Machine-learning estimates, not calculations

ML-estimated r2SCAN+rVV10 gives orthorhombic AuSn4(010) on cubic NbN(100) an ideal work of separation (W_sep) of 1.1 J/m².